{"compound": "NbCr2/InP(110) Schottky contact", "method": "ML-r2SCAN", "areal energy density of the interface [J/m^2]": 0.36}
{"compound": "LaSc2Ge3Pd7", "space_group": "P1", "method": "ML-r2SCAN", "estimated E_gap [eV]": 0.00}
{"compound": "Ba2PuO5(OH)", "space_group": "P1", "method": "ML-r2SCAN+U", "shear modulus [GPa]": 24.5}
{"compound": "a-S75Ge18Se7", "method": "ML-r2SCAN+rVV10", "remark": "a learned potential made the glass", "Young's modulus (Y) [GPa]": 11.1}
{"compound": "triclinic InZn3CuS5", "space_group": "P1", "system": "F dopant on a S site, growth conditions most conducive to defect formation", "method": "ML-r2SCAN with HSE06 band edges", "remark": "further charges may be stable", "defect formation energy with EF halfway between the VBM and CBM [eV]": 1.21}
{"compound": "Na(110)–ZrSiO4(100) interface", "method": "ML-r2SCAN+rVV10", "remark": "this method failed a lab check", "interface separation energy [J/m^2]": 0.70}
{"compound": "AgGaSe2", "space_group": "Pna21", "system": "Ga on Se's site, in the growth that favours it most", "method": "ML-r2SCAN with HSE06 band edges", "remark": "further charges may be stable", "defect formation energy with EF halfway between the VBM and CBM [eV]": 2.50}
{"compound": "tetragonal Pb5Ba2Te2", "space_group": "P4/nmm", "method": "ML-r2SCAN", "estimated E_gap [eV]": 0.00}
{"compound": "monoclinic Hf8Mg15AgO32", "space_group": "Cm", "method": "ML-r2SCAN", "remark": "without LO-TO splitting", "maximum zone-center phonon frequency (no LO-TO splitting) [1/cm]": 719}
{"compound": "monoclinic Rh18H14Cl4Fe2N4", "space_group": "C2/m", "method": "ML-HSE06", "estimated E_gap [eV]": 0.00}
{"compound": "NaCoSi", "space_group": "P4/nmm", "method": "ML-r2SCAN+rVV10", "bulk modulus B [GPa]": 44.0}
{"compound": "monoclinic ordered SrSn0.5Ge0.5B2O6", "space_group": "P2_1", "method": "ML-r2SCAN", "clamped-ion permittivity ε∞ computed with the r2SCAN functional": 3.00}
{"compound": "Pd2PtSn", "space_group": "F-43m", "method": "ML-r2SCAN", "ħω_p [eV]": 7.29}
{"compound": "P63/mmc MoS2(0001) on P-6m2 LiPd(10-10), fit 4", "method": "ML-r2SCAN+rVV10", "remark": "this method failed a lab check", "work of separation per unit area [J/m^2]": 1.14}
{"compound": "Cu2PS3", "space_group": "Cc", "system": "Cu vacancy, in the growth that favours it most", "method": "ML-r2SCAN with HSE06 band edges", "remark": "further charges may be stable", "defect formation energy with EF halfway between the VBM and CBM [eV]": -0.33}
{"compound": "Bi4Ti3O12", "space_group": "Cc", "system": "Bi on O's site", "method": "ML-DD-RSH-CAM", "remark": "further charges may be stable", "charge-state transition level (+/0) referenced to the VBM [eV]": 3.10}